Q: What does ML-r²SCAN give for cubic Yb$_{3}$SnS (110) (Pm-3m, cubic)?
A: The work function is 2.84 eV.

Task: estimate the ML-r²SCAN result for orthorhombic Zr$_{4}$O$_{4}$S$_{3}$ (100) (Amm2, orthorhombic) (from the bulk band edges).
Answer: ionization energy 4.30 eV

Task: estimate the ML-r²SCAN result for hexagonal Ba$_{5}$Er$_{2}$Al$_{2}$ZrS$_{13}$ (P6$_{3}$/mmc, hexagonal).
Answer: mean electron effective mass 0.92 m_e

Task: estimate the ML-r²SCAN+rVV10 with HSE06 band edges result for TiSi$_{2}$(010) [Cmcm] on a LaVO$_{4}$(001) [P2$_{1}$/c] substrate (remark: this method failed a lab check).
Answer: electron barrier 0.75 eV

Q: What does ML-r²SCAN+rVV10 with HSE06 band edges give for a film of Pb(111) on YOF(0001)?
A: The electron barrier is 2.81 eV.

Q: What does ML-r²SCAN+rVV10 with HSE06 band edges give for SrMg$_{2}$N$_{2}$(10-11) [P-3m1] covered by Ca$_{3}$VN$_{3}$(100) [Cmcm]?
A: The valence offset (film less substrate) is 0.62 eV.

Task: estimate the ML-r²SCAN result for NbPtSi on AlSb(001).
Answer: interface energy 0.90 J/m²

Q: What does ML-r²SCAN give for orthorhombic Cr$_{6}$GaAl$_{5}$ (001) (Immm, orthorhombic)?
A: The work function is 4.42 eV.

Task: estimate the ML-r²SCAN result for LaSiC6 (P6/mmm).
Answer: estimated band gap 0.00 eV

Task: estimate the ML-HSE result for tetragonal tristrontium aluminate (I4/mmm, tetragonal).
Answer: electronic permittivity 3.29

Task: estimate the ML-r²SCAN+rVV10 with HSE06 band edges result for monolayer WSe$_{2}$ supported on CuZn(110) (remark: this method failed a lab check).
Answer: electron barrier 0.66 eV

Task: estimate the ML-r²SCAN result for In8Sn3Bi2 (C2/m).
Answer: bulk modulus 38.7 GPa

Q: What does ML-r²SCAN give for melt-quenched amorphous Si$_{18.6}$Al$_{13.9}$Sc$_{6.2}$O$_{49}$N$_{12.3}$ (remark: a learned potential made the glass)?
A: The formation energy is -2.69 eV/atom.

Task: estimate the ML-r²SCAN result for triclinic Sr$_{8}$Pa$_{3}$TaCo$_{4}$O$_{24}$ (P1, triclinic).
Answer: mean electron effective mass 5.6 m_e

Q: What does ML-r²SCAN give for the N impurity in Au at T = 600 K?
A: The free energy of segregation to grain boundaries is -0.33 eV.

Task: estimate the ML-DD-RSH-CAM result for F$_{Se}$ in trigonal InSiSe$_{3}$ (P-31m, trigonal) (remark: further charges may be stable).
Answer: transition level above valence band (+1/0) 1.86 eV